Estimated by a model fitted to DFT

compound; symmetry; case; theory; migration barrier [eV]
ZnTe; F-43m; Ti migration by the interstitial mechanism, zinc-blende, charge +3; estimated r2SCAN; 1.16
ZnS; F-43m; Al migration by the interstitial mechanism, zinc-blende, charge +3; surrogate HSE06; 1.61
carborundum; P63mc; interstitial N diffusion, 4H, doubly positive; ML-r2SCAN; 2.13